At the ML-r2SCAN+rVV10 level, Cu3Au (111)/SnS2 monolayer shows an unrelaxed work of adhesion of 1.33 J/m². At the ML-r2SCAN+rVV10 level, monolayer Sb2Te3 on TaN(100) shows an unrelaxed work of adhesion of 1.86 J/m².